Estimated by a model fitted to DFT

Within surrogate DFT-HSE06, a complex of C-site Y and Si-site Se in 4H-silicon carbide (remark: shallow levels aren't counted) is found to have a (0/1+) donor level below the conduction band of 0.64 eV.